Estimated by a model fitted to DFT

At the ML-estimated r2SCAN+rVV10 level, Fm-3m LaSb(100) on I4/mcm Ta2B(101) shows an ideal work of separation of 2.28 J m⁻².
According to ML-estimated r2SCAN+rVV10, Cmcm LaRh(010) on Pmmn TaNi3(001) has an ideal work of separation of 2.95 J m⁻².
According to ML-estimated r2SCAN+rVV10, β-W(110) with a Cr3Si(110) overlayer has an ideal work of separation of 6.07 J m⁻².
According to ML-estimated r2SCAN+rVV10, Si(111) with a NbSe3(001) overlayer (remark: this method failed a lab check: work of separation) has an ideal work of separation of 1.76 J m⁻².
At the ML-estimated r2SCAN+rVV10 level, Al4C3(0001) with a Ti2O3(0001) overlayer (remark: this method failed a lab check: work of separation) shows an ideal work of separation of 1.55 J m⁻².
According to ML-estimated r2SCAN+rVV10, Nb3Te(100) with a Sb2Te(0001) overlayer has an ideal work of separation of 2.16 J m⁻².
According to ML-estimated r2SCAN+rVV10, Mg2Si(110) with a SrTl(110) overlayer (remark: this method failed a lab check: work of separation) has an ideal work of separation of 1.19 J m⁻².
At the ML-estimated r2SCAN+rVV10 level, Rb2PtS2(001) with a Cu3VS4(100) overlayer shows an ideal work of separation of 1.07 J m⁻².
According to ML-estimated r2SCAN+rVV10, a Fe(110) coating on NbC(110) (remark: this method has passed no lab check, and failed one on pairs that react) has an ideal work of separation of 4.53 J m⁻².
According to ML-estimated r2SCAN+rVV10, a NiAl(110) coating on InTaO4(010) (remark: this method failed a lab check: a work of adhesion's change between two substrates) has an ideal work of separation of 1.86 J m⁻².
According to ML-estimated r2SCAN+rVV10, CuAlSe2(101) with a Cu(100) overlayer (remark: this method failed a lab check: work of separation) has an ideal work of separation of 1.48 J m⁻².
According to ML-estimated r2SCAN+rVV10, Fm-3m Al(100) on P4/mcc NbTe4(110) has an ideal work of separation of 0.74 J m⁻².